Machine-learning estimates, not calculations

R-3m Pt3Te4(0001) on P42/nmc HfO2(001) by ML-estimated r2SCAN+rVV10 (remark: this method failed a lab check: work of separation) => work of interfacial separation 0.44 J m⁻²
hafnium digermanide (021) on top of dimolybdenum boride (101) by ML-estimated r2SCAN+rVV10 => work of interfacial separation 3.36 J m⁻²
Fd-3m ZrW2(100) on P-62m Pd2Si(10-10) by ML-estimated r2SCAN+rVV10 => work of interfacial separation 4.52 J m⁻²
BaMg2P2(0001) on top of sodium fluoride (100) by ML-estimated r2SCAN+rVV10 => work of interfacial separation 0.53 J m⁻²
Os(0001) on Y2SiO5(−111) (X2 oxyorthosilicate structure) by ML-estimated r2SCAN+rVV10 (remark: this method failed a lab check: a work of adhesion's change between two substrates) => work of separation (WoS) 1.3 J m⁻²
BaCu4S3(011) on top of KHoS2(10-14) by ML-estimated r2SCAN+rVV10 => work of interfacial separation 0.86 J m⁻²
technetium(10-10) on top of Pt2Ge3(100) by ML-estimated r2SCAN+rVV10 => work of interfacial separation 3.46 J m⁻²
niobium(100) on top of BaMg2Bi2(0001) by ML-estimated r2SCAN+rVV10 (remark: this method failed a lab check: work of separation) => work of interfacial separation 1.9 J m⁻²